Crystal  Functional  Remark  Effective work function [eV]
Ir3Mg gate on a-ZrO2, interfacial oxygen 4.5 nm⁻²  ML-r2SCAN  a learned potential made the glass; this method failed a lab check  4.6